Estimates from a network trained on simulations for real and hypothetical materials (not calculations):

[ML-r2SCAN meta-GGA] Ru3Hf2Mg3 (Pmmm): unscreened Drude plasma energy = 3.85 eV
[ML-r2SCAN meta-GGA] AuPdSrGe2 (P4/nmm): unscreened Drude plasma energy = 5.22 eV
[ML-r2SCAN meta-GGA] Pt2Pd2Bi2Y5La5 (I4/mcm): unscreened Drude plasma energy = 2.16 eV
[ML-r2SCAN meta-GGA] Ni3ZnScGe (P2/c): unscreened Drude plasma energy = 3.89 eV
[ML-r2SCAN meta-GGA] Sc3ZrSi2 (P4mm): unscreened Drude plasma energy = 2.46 eV
[ML-r2SCAN meta-GGA] FeSc2Au4Si4 (Immm): unscreened Drude plasma energy = 2.23 eV
[ML-r2SCAN meta-GGA] SnFe3Ta2 (Pmn2_1): unscreened Drude plasma energy = 1.97 eV
[ML-r2SCAN meta-GGA] Pt9NbSc2 (P4/mmm): unscreened Drude plasma energy = 3.12 eV